Ag2V3Bi [R-3m] | ML-r2SCAN | imaginary dielectric function ε2 (interband only) at 5 eV: 8.1
MoPd₂Rh [P4mm] | ML-r2SCAN | imaginary dielectric function ε2 (interband only) at 5 eV: 6.8